Estimates, from a fitted model

For each compound: ML-estimated bandgap [electronvolts]; ML-estimated thermal conductivity k [W/(m K)]; ML-estimated volume per atom [Å³]
Cd5Rb2Sb4: 0.41, 0.86, 31
Zr0.9Ce0.1S2 [P-3m1]: 1.6, 4.44, 23
PtGdSb: 0.20, 2.81, 24
K0.5Cs0.5LuS2 [No. 166]: 3.9, 2.31, 26
RbNb3(SO6)2: 3.4, 1.93, 14.8
Li2Sb6RuS3O21: 2.2, 1.94, 14.1
Zr0.96Al0.04Fe0.17Se2: 0.50, 1.56, 24
Sn0.47Ge0.53S: 1.4, 1.05, 23
BaLi2GeSe3.9S0.1 [No. 121]: 2.5, 1.41, 25
Bi2Te2.2Se0.8: 0.24, 1.04, 33
HoSc0.3Ga0.7O3: 5.2, 3.55, 12.6
Tb1.9Sn0.1O3: 4.7, 4.02, 15.1
Ca0.99Sr0.01Sb2O6: 4.2, 9.1, 13.3
RbTb2CuSe3S: 1.7, 1.19, 26
Co0.85Rh0.15Sb3: 0.22, 7.6, 23
Ga2CuS4: 1.6, 3.14, 19.8